Values estimated by a neural network

At the ML-r2SCAN+rVV10 level, the graphite/single-layer BiOCl junction shows an ideal work of separation (unrelaxed) of 0.25 J/m2.
According to ML-r2SCAN+rVV10, the Cr(100)/single-layer PtSe$_2$ junction has an ideal work of separation (unrelaxed) of 4.15 J/m2.
According to ML-r2SCAN+rVV10, the Sb(01$\bar{1}$2)/single-layer GeS junction has an ideal work of separation (unrelaxed) of 0.40 J/m2.
At the ML-r2SCAN+rVV10 level, the AuIn$_2$(111)/single-layer MoTe$_2$ junction shows an ideal work of separation (unrelaxed) of 0.46 J/m2.
According to ML-r2SCAN+rVV10, monolayer h-BN on Tl(0001) has an ideal work of separation (unrelaxed) of 0.28 J/m2.
According to ML-r2SCAN+rVV10, the AuAl$_2$(111)/single-layer WSi$_2$N$_4$ junction has an ideal work of separation (unrelaxed) of 0.30 J/m2.
At the ML-r2SCAN+rVV10 level, the Hf(10$\bar{1}$0)/single-layer MoTe$_2$ junction shows an ideal work of separation (unrelaxed) of 1.74 J/m2.
At the ML-r2SCAN+rVV10 level, the MoSi$_2$(110)/single-layer WSe$_2$ junction shows an ideal work of separation (unrelaxed) of 0.63 J/m2.